| Crystal | Space group | Method | Cohesive energy per atom [eV atom⁻¹] |
|---|---|---|---|
| monoclinic IrPb$_{6}$O$_{2}$ | C2/c | ML-r2SCAN+rVV10 | 3.92 |
| tetragonal Pt$_{2}$Cu$_{2}$Ba$_{3}$ | I4/mmm | ML-DFT-r2SCAN | 4.06 |
| tetragonal Ga$_{2}$Ir$_{4}$CoMn$_{2}$Zr | P4/mmm | ML-DFT-r2SCAN | 5.67 |
| triclinic Cu$_{2}$Zn$_{15}$Al$_{6}$Zr$_{3}$ | P1 | ML-DFT-r2SCAN | 2.85 |
| monoclinic AgYTeSe | P2$_{1}$ | ML-r2SCAN+rVV10 | 4.44 |
| triclinic SrMgGeBi$_{3}$Sb$_{2}$ | P1 | ML-r2SCAN+rVV10 | 2.93 |
| CuPdHg | F-43m | ML-r2SCAN+rVV10 | 3.06 |
| rhombohedral GdRa$_{7}$CsH$_{7}$Cl$_{11}$ | R$\bar{3}$m | ML-r2SCAN+rVV10 | 3.79 |
| monoclinic CaLa$_{3}$Ba$_{2}$ | C2/c | ML-DFT-r2SCAN | 2.88 |
| tetragonal AgTh$_{2}$ | I4/mcm | ML-DFT-r2SCAN | 5.01 |
| monoclinic RhCuTe$_{4}$ | P2/m | ML-r2SCAN+rVV10 | 3.54 |
| monoclinic ThP$_{2}$Cl$_{2}$ | C2/m | ML-r2SCAN+rVV10 | 4.88 |
| monoclinic In$_{4}$Te$_{3}$S | Cm | ML-r2SCAN+rVV10 | 3.04 |
| trigonal MgPbCl$_{6}$ | P$\bar{3}$1c | ML-r2SCAN+rVV10 | 2.99 |
| monoclinic Pd$_{4}$SrAs$_{6}$ | C2/c | ML-DFT-r2SCAN | 3.80 |
| orthorhombic GeRuO$_{3}$ | Cmc2$_{1}$ | ML-DFT-r2SCAN | 5.00 |
| Ca3SrGa3Al3O12Te | P1 | ML-DFT-r2SCAN | 5.60 |
| BaFeZnP2 | P4/nmm | ML-DFT-r2SCAN | 3.74 |
| tetragonal Ir$_{4}$CoMg$_{5}$ | P4/mmm | ML-DFT-r2SCAN | 4.33 |
| monoclinic CoCdF$_{4}$ | Pm | ML-DFT-r2SCAN | 3.82 |
| monoclinic Hf$_{3}$FeGe$_{4}$ | Pm | ML-DFT-r2SCAN | 5.39 |
| Fe3TcAl4 | P4/mmm | ML-DFT-r2SCAN | 4.60 |
| Ti4ScC4N | Cm | ML-DFT-r2SCAN | 6.97 |
| orthorhombic HfYKS$_{4}$ | Cmcm | ML-DFT-r2SCAN | 5.31 |
| ScTiBi4Zn2 | P4/mmm | ML-DFT-r2SCAN | 2.78 |
| tetragonal AuMoZrHf | P4mm | ML-DFT-r2SCAN | 5.69 |
| trigonal Al$_{3}$MgHfN$_{5}$ | P$\bar{3}$ | ML-r2SCAN+rVV10 | 5.94 |
| ZrSnMoO6 | P42nm | ML-DFT-r2SCAN | 6.02 |
| Sc3Ga4Ge2Si2 | Immm | ML-DFT-r2SCAN | 4.12 |
| tetragonal Ag$_{8}$CuCo$_{2}$Ti$_{8}$ | P4/nmm | ML-DFT-r2SCAN | 3.99 |
| tetragonal Mg$_{3}$Mn | I4/mmm | ML-DFT-r2SCAN | 2.04 |
| hexagonal BiSnFe$_{9}$Ta$_{7}$C$_{5}$ | P$\bar{6}$m2 | ML-DFT-r2SCAN | 6.29 |